Q: What does ML-DFT-HSE06 give for the AlMo(BO$_{3}$)$_{2}$ (100) surface (Pnn2, orthorhombic) (from the bulk band edges)?
A: The electron affinity is 2.95 eV.

Q: What does ML-r²SCAN+rVV10 with HSE06 band edges give for a hexagonal CdSe(10$\bar{1}$0)/orthorhombic Si$_{2}$N$_{2}$O(110) heterostructure?
A: The conduction band offset E$_{c}$(film) − E$_{c}$(substrate) is -3.96 eV.

Task: estimate the ML-DFT-r2SCAN result for neutral Vac$_{\mathrm{Hf}}$ in ZrHf$_{5}$C$_{6}$ (C2/m, monoclinic) (Hf-rich).
Answer: unrelaxed defect formation energy 10.7 eV

Task: estimate the ML-DFT-r2SCAN result for Sr$_{3}$La$_{3}$Mn$_{12}$Ni$_{12}$Ge$_{16}$ (P1, triclinic).
Answer: lowest principal unscreened plasma frequency 1.43 eV